Neural-network predictions for real and hypothetical materials (not first-principles results)

Q: What does an ML model of the study of adsorption in HSE06 (starting from r2SCAN's structures) give for the (111) surface of Y3BiO6 (Ibca)?
A: The energy of adsorption of CO from the Heyd–Scuseria–Ernzerhof (HSE06) functional is -0.58 eV.

Q: What does ML-GW (G₀W₀@r2SCAN) give for ordered Cd0.5Zn0.5Sb (Pca21, orthorhombic)?
A: The predicted energy gap is 0.56 eV.

Q: What does ML-r2SCAN with HSE06 band edges give for Ge(111) contacted by ReB2 (remark: this method failed a lab check)?
A: The n-type Schottky barrier height is 0.56 eV.

Task: estimate the ML-HSE06+SOC result for InAs/Cd0.4375Mg0.5625Se on InP(001) (remark: this method failed a lab check).
Answer: ΔEc (Cd0.4375Mg0.5625Se relative to InAs) 0.72 eV

Task: estimate the ML-r²SCAN result for HfMgIn2As4 (I4/mmm, tetragonal).
Answer: predicted energy gap 0.00 eV

Task: estimate the ML-r2SCAN+rVV10 result for the Sb_Zn–Zn_Sb double antisite in Zn2SrSb2 (Pnma, orthorhombic) (charge: 0).
Answer: formation energy of a close antisite pair 2.36 eV

Task: estimate the ML-r²SCAN result for the Mn_Ni–Ni_Mn double antisite in Cu4Ni3Mn (C2/m, monoclinic) (charge: 0).
Answer: formation energy of a close antisite pair -0.04 eV

Q: What does ML-r²SCAN give for the (001) facet of Al4Cr2PdCa (P4/mmm, tetragonal)?
A: The specific surface energy is 1.15 J/m².

Q: What does ML-RPBE give for the (21-30) surface of GeSiS3 (P-31m)?
A: The E_ads(C) from RPBE is 4.20 eV.

Task: estimate the ML-r2SCAN+rVV10 with HSE06 band edges result for Cmc21 BaZnF4(010) on R-3m Ba3P2O8(0001).
Answer: ΔEv (BaZnF4 relative to Ba3P2O8) -2.87 eV

Task: estimate the ML model of a dielectric-dependent hybrid+SOC result for β-AlGaO3/β-Ga2O3 on β-Al0.75In0.5Ga0.75O3(001) (remark: this method failed a lab check).
Answer: ΔEc (β-Ga2O3 relative to β-AlGaO3) -0.87 eV

Task: estimate the ML-r²SCAN result for an isolated Mn solute atom in Y (Im-3m, cubic).
Answer: dissolution energy from the elemental solute 0.47 eV